- HgC4N3 in I4: ML-r2SCAN+rVV10 shifted to the HSE06 gap birefringence Δn at 589 nm 0.236
- LiMnBr3 in P4/mbm: ML-r2SCAN+U shifted to the HSE06 gap birefringence Δn at 589 nm 0.0166
- C12H8N6O2S2 in P-1: ML-r2SCAN+rVV10 shifted to the HSE06 gap birefringence Δn at 589 nm 1.22
- Mg2CaF6 in R3, no. 146: ML-r2SCAN+U shifted to the HSE06 gap birefringence Δn at 589 nm 0.0045
- In3GaCu2Ag2Te8 in I-42m: ML-r2SCAN+rVV10 shifted to the HSE06 gap birefringence Δn at 589 nm 0.146
- Cs4SnPtI10F2 in C2/m, no. 12: ML-r2SCAN+rVV10 shifted to the HSE06 gap birefringence Δn at 589 nm 0.50
- N13H22SSi2 in P-1, no. 2: ML-r2SCAN+rVV10 shifted to the HSE06 gap birefringence Δn at 589 nm 0.083
- NaUWO4(SO4) in I-4, no. 82: ML-r2SCAN shifted to the HSE06 gap birefringence Δn at 589 nm 0.047
- C8H10FBaO4 in C2: ML-r2SCAN+rVV10 shifted to the HSE06 gap birefringence Δn at 589 nm 0.118
- NaC3N3H4Ag in P-1, no. 2: ML-r2SCAN+rVV10 shifted to the HSE06 gap birefringence Δn at 589 nm 0.223
- RbNF6 in R-3, no. 148: ML-r2SCAN shifted to the HSE06 gap birefringence Δn at 589 nm 0.0077
- Na3MgZnP5 in P4_1, no. 76: ML-r2SCAN+rVV10 shifted to the HSE06 gap birefringence Δn at 589 nm 0.46
- Au2SiS3 in Cmc21: ML-r2SCAN+rVV10 shifted to the HSE06 gap birefringence Δn at 589 nm 0.31
- BaEuGaO4 in Cmcm, no. 63: ML-r2SCAN shifted to the HSE06 gap birefringence Δn at 589 nm 0.072
- NaLi2LaP2 in P-3m1, no. 164: ML-r2SCAN shifted to the HSE06 gap birefringence Δn at 589 nm 0.218
- SrSnSb2 in I-42d, no. 122: ML-r2SCAN shifted to the HSE06 gap birefringence Δn at 589 nm 0.59